compound	symmetry	case	theory	remark	result
Sb(01-12)/monolayer Bi2Te3 contact	-	-	ML-r2SCAN+rVV10 with HSE06 band edges	this method failed a lab check	Schottky barrier to the conduction band -0.6 eV
amorphous Mo59Ca21Y20 oxide	-	-	ML-DFT-r2SCAN	a learned potential made the glass	static dielectric constant ε_0 14
KAuS	Cmcm	-	ML-HSE06 with spin-orbit coupling	-	estimated energy gap 2.9 eV
calcium iron gallium oxide (Ca2FeGaO6)	P4/mmm, tetragonal	-	ML-r2SCAN+U	without LO-TO splitting	top zone-centre optical mode 706 cm^-1
SrScRhS4	P21/c	(110) surface, from the bulk band edges	ML-DFT-HSE06	-	E_vac − E_VBM 5.7 eV
As3InGe2Se8	C2/m, monoclinic	(010)-oriented surface	ML-r2SCAN+rVV10	-	surface energy γ 0.3 J m-2
cerium chromium tin silicide (CeCrSnSi)	P21/m, monoclinic	-	ML-DFT-r2SCAN	-	plasma energy ħω_p 1.9 eV
CaGeAsP	Cc, monoclinic	P vacancy	ML-DFT-HSE06	further charges may be stable	acceptor ionization energy (0/−1) 0.6 eV
Si0.5625Ge0.40625Sn0.03125/Si, coherently strained to (001)-oriented GaAs0.9375Sb0.0625	-	-	ML-HSE06 + SOC	this method failed a lab check	conduction-band edge of Si above that of Si0.5625Ge0.40625Sn0.03125 -0.4 eV
ScNiIrAl	F-43m	(100) surface	ML-RPBE	-	N adsorption energy (RPBE) -1.1 eV
Hf4Zn2InFeS12	R-3m, rhombohedral	-	ML-DFT-HSE06	-	estimated energy gap 0.2 eV
a-Bi2O3-Al2O3-HfO2 (molar ratio 42.5:24.2:33.3)	-	-	ML-r2SCAN+rVV10	a learned potential made the glass	material density 7.6 g/cm^3
β-Al0.75In0.5Ga0.75O3/β-Al0.5Ga1.5O3 on β-Ga2O3(010)	-	-	an ML model of a dielectric-dependent hybrid + SOC	this method failed a lab check	valence-band edge of β-Al0.75In0.5Ga0.75O3 above that of β-Al0.5Ga1.5O3 0.0 eV
yttrium platinum silicide (YPt2Si2)	P4/nmm, tetragonal	-	ML-r2SCAN+rVV10	-	estimated energy gap 0.0 eV
magnesium arsenide (MgAs)	P-3m1, trigonal	(0001)-oriented surface	ML-optB86b-vdW	-	surface energy γ 0.5 J m-2
amorphous Ge29Lu47S24	-	-	ML-r2SCAN+rVV10	a learned potential made the glass	ΔE_f -1.2 eV/atom
intermetallic Mg2Mn3Al9	Cmcm, orthorhombic	-	ML-DFT-r2SCAN	-	bulk modulus B_0 80 GPa
amorphous Si49Ta36Al15 oxide	-	-	ML-DFT-r2SCAN	a learned potential made the glass	estimated E_g (with band tails) 3.8 eV
Mg3CaS4	P-43m	S on Ca's site	ML-r2SCAN with HSE06 band edges	further charges may be stable	acceptor ionization energy (0/−1) 2.5 eV
Ta3Ti on amorphous HfO2	-	-	ML-DFT-r2SCAN	a learned potential made the glass; this method failed a lab check	WF_eff 3.7 eV
silver indium selenide (AgIn5Se8)	P-42m, tetragonal	Cd-on-In substitution	ML-r2SCAN+rVV10 with HSE06 band edges	further charges may be stable	donor level (+1/0) above E_v 0.1 eV
SPd2Si2	I4/mmm, tetragonal	(103)-oriented surface	ML-DFT-r2SCAN	-	work function φ 4.8 eV
indium niobium sulfide (In3NbS6)	Imm2, orthorhombic	(010)-oriented surface, from the bulk band edges	ML-DFT-HSE06	-	E_vac − E_VBM 5.8 eV
strontium zirconium oxide (SrZr3O4)	Pm-3n, cubic	-	ML-DFT-r2SCAN	-	estimated energy gap 0.0 eV